Estimates for ideal, clean interfaces

surrogate r²SCAN+rVV10 run on In(101)/O-terminated PtCoO2(01−11) (delafossite structure) stack (remark: this method has passed no lab check, and failed one on pairs that react) finished: W_sep = 2.1 J m-2
surrogate r²SCAN+rVV10 run on LiPd(0001) [P-6m2] on MgCu2(110) [Fd-3m] finished: W_sep = 2.9 J m-2
surrogate r²SCAN+rVV10 run on LiTl(100) [Pm-3m] on ZnSiN2(100) [Pna2_1] (remark: this method failed a lab check: work of separation) finished: W_sep = 1.8 J m-2
surrogate r²SCAN+rVV10 run on ZrPtGe(100) [Pnma] on FePt(100) [P4/mmm] finished: W_sep = 4.6 J m-2
surrogate r²SCAN+rVV10 run on P63/mmc TaS2(0001) on R-3c Ti2O3(01-12) finished: W_sep = 1.4 J m-2
surrogate r²SCAN+rVV10 run on GaAs(110) [F-43m] on Ba3As14(010) [P2_1/c] finished: W_sep = 0.6 J m-2
surrogate r²SCAN+rVV10 run on P6/mmm FeSn(0001) on P6/mmm ZrB2(10-11) finished: W_sep = 3.9 J m-2
surrogate r²SCAN+rVV10 run on C(111) [Fd-3m] on SrSb2O6(11-20) [P-31m] finished: W_sep = 0.7 J m-2